Surrogate-model predictions for possibly hypothetical materials (not first-principles results).

Calculations on the junction between SiGe (Ge content 93.75%) and Ge, coherently strained to (001)-oriented Ge with ML-HSE06+SOC (remark: this method failed a lab check) yield an E_c(Ge) - E_c(Si₀.₀₆₂₅Ge₀.₉₃₇₅) of 0.00 eV. Calculations on the rhombohedral K₃B₆O₁₀Cl (11-20) surface in R3m with ML-DFT (r2SCAN) yield an E_vac − E_VBM of 5.65 eV.